ML-GGA-PBEsol predicts that a (001)-oriented surface of monoclinic Hf6N5 (C2/m) has a work function of 3.65 eV.
ML-r2SCAN+rVV10 with HSE06 band edges gives the Td-WTe2/1L BiOBr junction (remark: this method failed a lab check) an electron barrier of -0.16 eV.
ML-r2SCAN+rVV10 predicts that glassy 78ZrO2-12.2Y2O3-9.8La2O3 (mol%) (remark: a learned potential made the glass) has a Young's modulus of 122 GPa.
ML-GGA-PBEsol predicts that a (10-14)-oriented surface of rhombohedral Ti2BSe (R-3m) has a surface energy of 1.16 J/m2.
ML-r2SCAN+rVV10 with HSE06 band edges predicts that Pm-3m NiAl(110) on P-43m Cu3TaSe4(110) (remark: this method failed a lab check) has an electron barrier of 1.13 eV.
ML-HSE gives amorphous Ge64Mg36 oxynitride with 18% N (remark: a learned potential made the glass) a predicted gap with tail states of 3.77 eV.
ML-HSE predicts that trigonal NaAgSc2Te4 (P3m1) has a predicted band gap of 1.02 eV.
ML-r²SCAN gives cubic Nb3Ir2SnO (Fd-3m) an energy of formation of -0.90 eV/atom.
ML-r²SCAN predicts that HgC2SiTeO3 (Cm) has an electronic permittivity by r2SCAN of 4.72.
ML-HSE gives monoclinic CeLaAlSe3 (P21) a static permittivity of 19.7.
ML-r²SCAN gives the (21-30) surface of Th3Fe14Al (P-62m) a surface energy of 1.93 J/m2.
ML-HSE gives rhombohedral ordered Hf1.5Zr1.5TeO8 (R3m) a predicted band gap of 4.39 eV.
ML-r²SCAN gives orthorhombic ordered Mg0.6Zn0.4O (Immm) an electronic permittivity by r2SCAN of 3.63.
ML-r2SCAN+rVV10 with HSE06 band edges predicts that the L12 ScRh3 (110)/cubic SrS (100) contact (remark: this method failed a lab check) has an electron barrier of 0.87 eV.
ML-r2SCAN+rVV10 with HSE06 band edges gives F on Se's site in ScSiSe3 (R-3) (remark: further charges may be stable) a transition level above valence band (+1/0) of 1.73 eV.
ML-r2SCAN, quasi-harmonic to first order predicts that monoclinic Rb4Fe5O10 (Cm) has a mean linear thermal expansion at 300 K by r2SCAN of 13.0 10⁻⁶/K.